Estimates, from a fitted model

# ML-estimated band gap [eV]; ML-estimated bulk modulus [GPa]; ML-estimated heat of formation [eV/atom]
PbFI0.9P0.1, 2.53, 25.3, -1.47
Ag2MoSe4, 1.35, 18.6, -0.26
LiLaCdSe3, 2.33, 45.1, -1.52
C0.99CuF0.01N0.99S0.99, 3.81, 39.3, 0.16
SnH5CI1.44Br1.56N2, 1.92, 10.3, -0.34
Cs1.94K0.06AgBiBr6, 2.14, 23.6, -1.26
NaGdTe4O10, 3.76, 45.5, -1.72
Zn0.9Ga0.16P0.1S0.84, 2.65, 72, -0.91
HgCr2S3.8O0.2, 1.38, 95, -0.79
Ni0.08Zn0.92Cr2Se4, 1.20, 76, -0.76
Na2Gd2Ti2.86Zr0.14O10, 3.46, 139, -3.25
Cs3BiS3, 2.43, 14.1, -1.12
P8S9, 3.06, 10.1, -0.22
Cs3Sb1.66Dy0.34Cl9, 3.07, 13.5, -1.72
F, 6.13, 4.01, -0.22
Cr(SbSe3)2, 0.56, 34.1, -0.32
Cs3VW2.94Mo0.06O13, 2.70, 49.6, -2.35
Cd0.3Ca0.7O, 4.14, 120, -2.70
Na0.5Cs0.5P15, 1.63, 20.5, -0.11
Te0.25W0.75O2, 1.52, 71, -1.93
Li2SnHgTe4, 0.69, 27.8, -0.53
FS0.05Se0.95, 2.92, 12.2, -1.04
EuNi3Fe4O12, 1.00, 198, -1.73
Cu2.02Zn0.91Sn1.04O3.3Se0.7, 1.32, 104, -1.16
As2GeK2S6 (P-3), 2.09, 19.4, -0.68
Ba0.1Sr0.9O (Fm-3m), 5.29, 90, -3.04
RbV3(SiTe6)2, 0.49, 20.0, -0.36
Zn3Mn0.25Cu0.75O4, 2.77, 135, -1.61
Pb0.29Ge0.71Se0.8Te0.2, 0.71, 36.3, -0.34
FeV2LaO8, 1.89, 91, -2.63
SrP0.5As0.5Br7, 2.50, 15.4, -1.06
Cs1.4K0.6TeBr6, 2.19, 13.6, -1.17